Values estimated by a neural network for real and hypothetical materials (not first-principles results).

rhombohedral CuAlO2(01-12)/Cu3TaSe4(110)
functional: ML-r²SCAN+rVV10 with HSE06 band edges
valence-band offset (CuAlO2 minus Cu3TaSe4): -0.8 eV

LaO6Sb2Tl3 (P-3m1, trigonal)
functional: ML-DFT (r2SCAN)
effective hole mass: 1.1 m0

Co4CrS8V (R3m, rhombohedral), single Co ↔ V site swap, charge: 0
functional: ML-DFT (r2SCAN)
E_f (close antisite pair): 0.2 eV

Ca4Ta2W3 (I4mm, tetragonal)
functional: ML-DFT (r2SCAN)
bulk modulus: 49 GPa